Estimates for ideal, clean interfaces

ML-predicted r2SCAN+rVV10 predicts that hexagonal GaN(11-20) on a polar orthorhombic ZrO2(210) substrate has a work of separation (WoS) of 1.59 J m⁻².
ML-predicted r2SCAN+rVV10 predicts that SiTe2(10-10) on a LaNbO4(22-1) substrate (remark: this method failed a lab check: work of separation) has a work of separation (WoS) of 0.42 J m⁻².